Estimated by a model fitted to DFT

HfIr3 (100)/LaZn5 (0001) junction / ML-predicted r2SCAN+rVV10 / work of separation (WoS): 4.69 J/m²
BeO (11−20) with a W (110) overlayer / ML-predicted r2SCAN+rVV10 (remark: this method failed a lab check: a work of adhesion's change between two substrates) / interfacial cleavage energy: 1.37 J/m²
RuB2 (001)/Bi2MoO6 (100) junction / ML-predicted r2SCAN+rVV10 (remark: this method failed a lab check: work of separation) / work of separation (WoS): 1.79 J/m²
Mo2B (211)/Fe (100) junction / ML-predicted r2SCAN+rVV10 / work of separation (WoS): 4.5 J/m²
Pt2Si3 (0001)/NbB (010) junction / ML-predicted r2SCAN+rVV10 / work of separation (WoS): 4.58 J/m²
PdCoO2 (01-15)/HfSiO4 (101) junction / ML-predicted r2SCAN+rVV10 (remark: this method failed a lab check: work of separation) / work of separation (WoS): 1.41 J/m²
Fd-3m ZrMo2(110) on F-43m ScNiSb(110) / ML-predicted r2SCAN+rVV10 (remark: this method failed a lab check: work of separation) / work of separation (WoS): 3.02 J/m²
FeNi (101)/Cr5B3 (112) junction / ML-predicted r2SCAN+rVV10 / work of separation (WoS): 4.87 J/m²